InGaO₃(0001) covered by RuSb₂(010) | ML-r²SCAN+rVV10 (remark: this method failed a lab check) | work of separation W_sep: 0.71 J m-2